ML-r2SCAN meta-GGA predicts that monoclinic Pd<sub>3</sub>Sn<sub>2</sub>Ge [P2<sub>1</sub>/c] has a formation energy per atom including spin-orbit coupling of -0.43 eV/atom.
ML-r2SCAN+rVV10 gives rhombohedral Hg<sub>3</sub>TiO<sub>2</sub>F<sub>6</sub> [R-3m] a formation energy per atom including spin-orbit coupling of -2.14 eV/atom.
ML-r2SCAN meta-GGA predicts that tetragonal Zr<sub>2</sub>FeSn [P4/mmm] has a formation energy per atom including spin-orbit coupling of -0.26 eV/atom.
ML-r2SCAN+rVV10 predicts that triclinic Cs<sub>2</sub>HgHCl<sub>5</sub> [P-1] has a formation energy per atom including spin-orbit coupling of -1.48 eV/atom.